Surrogate-model predictions

cubic LaMg(110)/hexagonal Ta2GaC(0001) stack | ML-r2SCAN+rVV10 | work of separation: 3.1 J/m²
cubic TaIr3(100)/monoclinic Nb2Se3(10-1) stack | ML-r2SCAN+rVV10 | work of separation: 2.1 J/m²
P6/mmm YSi2(11-20) on I4/m Ga2Te5(100) | ML-r2SCAN+rVV10 (remark: this method failed a lab check: work of separation) | work of separation: 0.5 J/m²
tetragonal Ti2N(110)/half-Heusler NdPdBi(110) stack | ML-r2SCAN+rVV10 (remark: this method failed a lab check: work of separation) | work of separation: 2.7 J/m²
Im-3m V(110) on P63/mmc Ti(10-10) | ML-r2SCAN+rVV10 | work of separation: 4.7 J/m²
P4/mmm CoPt(001) on P-6m2 NbN(10-11) | ML-r2SCAN+rVV10 | work of separation: 4.1 J/m²
monoclinic Sr2B2O5(001)/orthorhombic GdAlO3(100) stack | ML-r2SCAN+rVV10 | work of separation: 1.7 J/m²
Fd-3m Ti2C(100) on Im-3m Na(100) | ML-r2SCAN+rVV10 | work of separation: 0.9 J/m²
P6/mmm TiB2(0001) on I4/mmm SrO2(001) | ML-r2SCAN+rVV10 (remark: this method failed a lab check: work of separation) | work of separation: 7.9 J/m²
Fm-3m HfB12(100) on P6/mmm ZrB2(11-20) | ML-r2SCAN+rVV10 | work of separation: 4.6 J/m²
C15 HfMo2(111)/trigonal Ti3O(10-10) stack | ML-r2SCAN+rVV10 | work of separation: 4.8 J/m²
monoclinic Pt3Si(10-1)/orthorhombic RuB2(110) stack | ML-r2SCAN+rVV10 | work of separation: 3.5 J/m²
C2/m Nb6C5(110) on Pnma Co2Si(101) | ML-r2SCAN+rVV10 | work of separation: 4.4 J/m²
fcc Al(100)/cubic NaCl(110) stack | ML-r2SCAN+rVV10 (remark: this method failed a lab check: work of separation) | work of separation: 0.3 J/m²
monoclinic CuAl(10-1)/tetragonal Bi2OS2(001) stack | ML-r2SCAN+rVV10 (remark: this method failed a lab check: work of separation) | work of separation: 1 J/m²
marcasite-type CuSe2(001)/marcasite-type NiSb2(010) stack | ML-r2SCAN+rVV10 | work of separation: 1 J/m²
orthorhombic SiSe2(110)/tetragonal TmOI(001) stack | ML-r2SCAN+rVV10 | work of separation: 0.2 J/m²
antifluorite Rh2P(111)/orthorhombic Sr2PdO3(101) stack | ML-r2SCAN+rVV10 (remark: this method failed a lab check: work of separation) | work of separation: 1.1 J/m²
hexagonal Hf3Al3C5(0001)/hexagonal VB2(10-12) stack | ML-r2SCAN+rVV10 | work of separation: 3.3 J/m²
Ca(111) on Si2N2O(010) (sinoite structure) | ML-r2SCAN+rVV10 (remark: this method failed its lab check) | work of separation: 2.5 J/m²
P6/mmm TaB2(10-11) on Pm-3m YZn(111) | ML-r2SCAN+rVV10 | work of separation: 2.8 J/m²
hexagonal Co(0001)/orthorhombic Rb2S3(110) stack | ML-r2SCAN+rVV10 (remark: this method failed a lab check: work of separation) | work of separation: 1 J/m²
P63/mmc BN(0001) on P3121 AlPO4(0001) | ML-r2SCAN+rVV10 | work of separation: 0.4 J/m²
cubic ZrN(100)/orthorhombic Cu2GeTe3(010) stack | ML-r2SCAN+rVV10 | work of separation: 1 J/m²